Compound  Space group  System  Method  Remark  Result
amorphous Sb69Sc31 oxide  -  -  ML-r²SCAN  a learned potential made the glass  E_form -2.3 eV atom⁻¹
Na5CuTeWO5  Fmm2, orthorhombic  -  ML-r²SCAN  -  ε∞ (r2SCAN) 3.8
P63mc CdS (0001)A/P43212 ZnP2 (001) heterojunction  -  -  ML-r²SCAN+rVV10 with HSE06 band edges  -  hole barrier from CdS into ZnP2 -0.7 eV
LiMnB2O5  P21/c, monoclinic  at 300 kelvin  ML-r²SCAN+U  -  kL (no isotope scattering) 5 W/m-K
NaPuH2Br8  P-1, triclinic  -  ML-r²SCAN+rVV10  -  estimated band gap 0.8 eV
Ni (111)/Ta2O5 (110) interface  -  -  ML-r²SCAN+rVV10 with HSE06 band edges  -  Schottky barrier Φn 1.9 eV
amorphous As45Sn6Se49  -  -  ML-r²SCAN+rVV10  a learned potential made the glass  mass per unit volume 4.6 g cm⁻³
P-3m1 SrMg2Sb2 (0001)/P42/mnm MgF2 (101) junction  -  -  ML-r²SCAN+rVV10  this method failed a lab check  separation work 0.6 J/m²
CrGe2  P6222  (0001) surface, from the bulk band edges  ML-HSE  -  valence band maximum below the vacuum level 4.6 eV
diamond (111) contacted by TiRu  -  -  ML-r²SCAN with HSE06 band edges  this method failed a lab check  Schottky barrier Φn 4.1 eV
Pd2Pt8Ag  C2/m, monoclinic  -  ML-r²SCAN  -  estimated band gap 0.0 eV
Tl3Au/amorphous Al2O3 interface  -  -  ML-r²SCAN  a learned potential made the glass; this method failed a lab check  effective gate work function φm,eff 3.8 eV